Rough figures, taken from calculations and perturbed at random

cubic diamond (C), nearest-neighbor Si(C)–Si(C) pair by approximate HSE06 hybrid DFT → transition level ε(+1/0) measured from the VBM 0.23 eV
rutile TiO2, nearest-neighbor Mg(Ti)–Ga(Ti) pair by approximate HSE06 hybrid DFT (remark: sensitive to the host's soft mode) → binding energy of the complex for Ga(Ti)^{-1} + Mg(Ti)^{-2} -> (Ga(Ti)–Mg(Ti))^{-3} (positive if bound) 0.07 eV
beta-Si3N4, nearest-neighbor Va(N)–Ti(Si) pair by approximate HSE06 hybrid DFT → transition level ε(+1/0) measured from the VBM 2.34 eV
InGaZnO4 (P2/m, monoclinic), nearest-neighbor Mg(Zn)–F(O) pair, compositionally ordered alloy by approximate HSE06 hybrid DFT → binding energy of the complex for F(O)^{+1} + Mg(Zn)^{0} -> (F(O)–Mg(Zn))^{+1} (positive if bound) -0.03 eV
4H-SiC (P63mc, hexagonal), nearest-neighbor Va(Si)–P(C) pair by approximate HSE06 hybrid DFT (remark: P_C–v_Si(0) can rearrange into a lower defect; P_C–v_Si(-1) can rearrange into a lower defect; P_C–v_Si can rearrange into a lower defect) → transition level ε(0/-1) measured from the VBM 1.56 eV
θ-Al2O3 (C2/m, monoclinic), diffusion of interstitial Sn, neutral charge state by approximate HSE06 hybrid DFT → migration energy (Em) parallel to [0 1 0] 0.46 eV
cubic Y2O3, nearest-neighbor Ge(Y)–F(O) pair by approximate HSE06 hybrid DFT → transition level ε(+2/0) measured down from the CBM 2.27 eV
rhombohedral YOF (R-3m, rhombohedral), diffusion of interstitial Pd, neutral charge state by approximate r2SCAN meta-GGA → migration energy for two-dimensional diffusion in the (0 0 1) plane 1.54 eV
monoclinic HfO2 (P21/c, monoclinic), nearest-neighbor Li(i)–N(O) pair by approximate HSE06 hybrid DFT → binding energy of the complex for N(O)^{+1} + Li(i)^{+1} -> (N(O)–Li(i))^{+2} (positive if bound) -0.09 eV
wurtzite GaN (P63mc, hexagonal), nearest-neighbor Be(i)–Mn(Ga) pair by approximate HSE06 hybrid DFT → binding energy of the complex for Fermi energy at the conduction band edge (positive if bound) 1.28 eV
HfZrO4 (Pc, monoclinic), nearest-neighbor Sc(Hf)–C(O) pair, compositionally ordered alloy by approximate HSE06 hybrid DFT → binding energy of the complex for neutral pair from neutral constituents (positive if bound) 3.04 eV
ZrSiO4 (I41/amd), interstitial H next to interstitial H by approximate HSE06 hybrid DFT → transition level ε(0/-2) measured from the VBM 5.67 eV
C54 TiSi2 (Fddd, orthorhombic), diffusion of interstitial F by approximate r2SCAN meta-GGA → migration energy (Em) parallel to [3 0 -1] 0.58 eV
α-quartz SiO2 (P3221), C on Si's site next to Mg on Si's site by approximate HSE06 hybrid DFT (remark: C_Si–Mg_Si can rearrange into a lower defect) → transition level ε(-1/-2) measured from the VBM 2.92 eV
monoclinic ZrO2 (P21/c, monoclinic), nearest-neighbor Ta(Zr)–Sc(Zr) pair by approximate HSE06 hybrid DFT → transition level ε(+2/+1) measured from the VBM 0.81 eV
bromellite (BeO), nearest-neighbor Li(Be)–Li(Be) pair by approximate HSE06 hybrid DFT → binding energy of the complex for Li(Be)^{0} + Li(Be)^{0} -> (Li(Be)–Li(Be))^{0} (positive if bound) 0.27 eV
2H-AlN, nearest-neighbor O(N)–Hf(Al) pair by approximate HSE06 hybrid DFT → binding energy of the complex for Hf(Al)^{+1} + O(N)^{+1} -> (Hf(Al)–O(N))^{+2} (positive if bound) -0.77 eV
zinc blende GaAs (F-43m, cubic), diffusion of interstitial Al, 3+ charge state by approximate HSE06 hybrid DFT → migration barrier in all three dimensions 1.19 eV
2H-MoS2 (P63/mmc, hexagonal), Ti(Mo) by approximate HSE06 hybrid DFT → transition level ε(-1/-2) measured from the VBM 0.51 eV
Si2N2O (Cmc21), B on Si's site next to a vacancy of N by approximate HSE06 hybrid DFT (remark: B_Si–v_N can rearrange into a lower defect; v_N can rearrange into a lower defect) → binding energy of the complex for B(Si)^{-1} + Va(N)^{-1} -> (B(Si)–Va(N))^{-2} (positive if bound) -0.98 eV
2H-WSe2, nearest-neighbor Va(W)–Nb(W) pair by approximate HSE06 hybrid DFT → transition level ε(0/-1) measured from the VBM 0.34 eV
Cu2O (Pn-3m, cubic), nearest-neighbor Cl(O)–Cl(O) pair by approximate HSE06 hybrid DFT → transition level ε(+2/+1) measured from the VBM 0.69 eV
diamond cubic Si, nearest-neighbor Cr(i)–Sn(Si) pair by approximate HSE06 hybrid DFT → binding energy of the complex for Sn(Si)^{0} + Cr(i)^{+1} -> (Sn(Si)–Cr(i))^{+1} (positive if bound) 0.2 eV
rutile SnO2, nearest-neighbor Zn(Sn)–Sb(Sn) pair by approximate HSE06 hybrid DFT → binding energy of the complex for neutral pair from neutral constituents (positive if bound) 2.63 eV